{"compound": "TiIn₄Sb₂P₃", "space_group": "R3c", "system": "(0001) slab", "method": "ML-r2SCAN+rVV10", "tensile surface stress averaged over directions [N/m]": 0.68}
{"compound": "YF₃(111) (Pnma)/SrAu₂O₄(110) (I4₁/a) heterojunction", "method": "ML-r2SCAN+rVV10 with HSE06 band edges", "conduction offset (film less substrate) [eV]": 3.82}
{"compound": "FeSi2NiB2", "space_group": "Cc", "method": "ML-r2SCAN meta-GGA", "mean sound speed [km/s]": 5.39}